# Approximate values from a learned model for materials that may not exist (not calculations)

At the ML-r2SCAN+rVV10 level, Sn(100) on a TiSi(110) substrate (remark: this method failed a lab check) shows a W_sep of 1.50 J m⁻².
At the ML-r2SCAN+rVV10 level, Li(110) on a KBr(001) substrate (remark: this method failed a lab check) shows a W_sep of 0.23 J m⁻².
According to ML-r2SCAN+rVV10, Bi(0001) on MgCO3(10−14) (calcite structure) (remark: this method failed a lab check) has a W_sep of 0.24 J m⁻².
According to ML-r2SCAN+rVV10, Cu(111) on a ReB₂(112̄0) substrate (remark: this method failed a lab check) has a W_sep of 4.01 J m⁻².
According to ML-r2SCAN+rVV10, CoAl(110) on a layered boron nitride-structured BN(0001) substrate (remark: this method failed a lab check) has a W_sep of 0.35 J m⁻².
According to ML-r2SCAN+rVV10, Pd(111) on a Ta-terminated Ta₂N(0001) substrate (remark: this method failed a lab check) has a W_sep of 5.71 J m⁻².
According to ML-r2SCAN+rVV10, Na(110) on Sc2Si2O7(110) (thortveitite structure) (remark: this method failed a lab check) has a W_sep of 0.52 J m⁻².
At the ML-r2SCAN+rVV10 level, Sc(0001) on a Sr-terminated SrHfO₃(101) substrate (remark: this method failed a lab check) shows a W_sep of 1.50 J m⁻².
At the ML-r2SCAN+rVV10 level, Pd(111) on a Mg₂SiO₄(100) substrate (remark: this method failed a lab check) shows a W_sep of 1.06 J m⁻².
According to ML-r2SCAN+rVV10, Li(110) on Al2O3(100) (β-gallia structure) (remark: this method failed a lab check) has a W_sep of 0.54 J m⁻².
At the ML-r2SCAN+rVV10 level, Cu(111) on Sc2O3(110) (bixbyite structure) (remark: this method failed a lab check) shows a W_sep of 1.05 J m⁻².
At the ML-r2SCAN+rVV10 level, Ni(111) on TiSi(001) (FeB structure) (remark: this method failed a lab check) shows a W_sep of 4.03 J m⁻².